SrHgS2 [Pmc21], (001) surface
functional: ML-r2SCAN+rVV10
surface energy: 0.54 J/m2